# Estimates from a network trained on simulations for known or invented materials

Calculations on CsSiTe₃ in No. 221 with ML-DFT-r2SCAN yield a compression modulus of 34.8 GPa.
Calculations on the (11-20) surface of CsBrO3 in R3m with an ML model of the study of adsorption in HSE06 (starting from r2SCAN's structures) yield a ΔE_F* (HSE06) of 1.65 eV.